Estimated by a model fitted to DFT

When vanadium hopping between interstitial positions in cubic AlAs (aluminium arsenide) (F-43m) (zinc-blende, +2 charge state) is calculated with estimated DFT-HSE06, the migration barrier is 1.69 eV.
When diffusing Hf interstitials in the +2 charge state in tetragonal ZrO2 is calculated with estimated r2SCAN, the rate-limiting migration barrier is 2.17 eV.
When interstitial Ru diffusion in ZnSe (F-43m) (zinc-blende, charge 0) is calculated with ML-predicted HSE06, the activation energy for migration is 0.86 eV.
We ran surrogate HSE06 on mobile interstitial N with charge -3 in zinc-blende InP and found that its kinetic barrier to long-range diffusion is 1.63 eV.
We ran ML-r2SCAN on Ge migration by the vacancy mechanism in TaC (Fm-3m) (rock-salt, on Ta's site, paired with a vacancy of Ta) and found that its activation energy for migration is 4.43 eV.
When interstitial Na with charge +1 in bixbyite Y2O3 is calculated with ML-r2SCAN, the hopping barrier for long-range diffusion is 1.35 eV.
When vanadium diffusing interstitially in 3C-carborundum (charge state +4) is calculated with ML-predicted r²SCAN, the migration barrier is 2.73 eV.
We ran ML-estimated HSE06 on interstitially diffusing Ge, q = 0 in BAs (F-43m) (zinc-blende) and found that its migration barrier is 1.41 eV.